A machine-learned model estimated all of the following values to approximate the stated functional; they are not calculations or measurements. Some random noise has been added.

Method: ML-estimated HSE06; property: pair dissociation energy (energy needed to split the neutral pair into isolated neutral defects); structure: fluorite CaF2 with an extra H atom between lattice sites sitting right next to Be occupying one Ca site; value: 2.4 eV.
For Hf at an interstitial site directly beside Al occupying one Ca site in CaF2 (Fm-3m), we find the ML-estimated HSE06 binding energy (separated minus paired, all defects neutral) to be 0.3 eV.
The ML-estimated HSE06 prediction for the pair stabilization energy (energy saved by combining two neutral defects into a neutral complex) of N at a site normally held by Si and an interstitial H atom in adjacent positions in the SiGe (F-43m) lattice is 2.2 eV.
We consider one Ba atom in place of a host Si atom and a single Sb atom replacing Si on neighbouring sites in silicon (remark: all defects neutral), for which the ML-estimated HSE06 pair binding energy is 1.3 eV.
Result for the Be-on-Ge substitution as a nearest neighbour of the W interstitial in SiGe, ordered as zinc blende (the real alloy is random), ML-estimated HSE06 level, complex binding energy (sum of the two neutral formation energies minus that of the neutral pair): 1.9 eV.
Note that the ML-estimated r2SCAN relaxed work of separation (impurity left on the energetically preferred surface) for Pd(001) on W-ended CuAl2-type W2B(001) with 1.1e15 B atoms per square centimetre trapped beneath the film (remark: not checked against measurements) is 4.2 J/m2.
For a system consisting of a single vanadium atom replacing Al adjacent to a vacant N site in AlN (P63mc) (remark: all defects neutral), the ML-estimated HSE06 defect-pair binding energy is 1.4 eV.
We report the ML-estimated HSE06 association energy (energy released on pairing, with all species neutral) for a pair of adjacent defects in GaP comprising one Pd atom in an interstitial position and W occupying one Ga site as about 1.13 eV.
The ML-estimated r2SCAN+rVV10 result for the relaxed work of separation of a layer of Pb(001) on a substrate of Sn-ended 211 MAX-type Zr2SnC(0001) with 7.3e14 C atoms per square centimetre sandwiched between them (remark: this method has passed no lab check, and failed one on pairs that react) is 1.1 J/m².
Within ML-estimated r2SCAN, the work of adhesion (energy per area to part the interface into relaxed surfaces, leaving the impurity where the energy is lower) for a film of TiN(001) on fluorite-type CaF2(110) with Mn at 0.11 monolayer coverage at the interface (remark: not checked against measurements) comes to about 0.78 J/m².
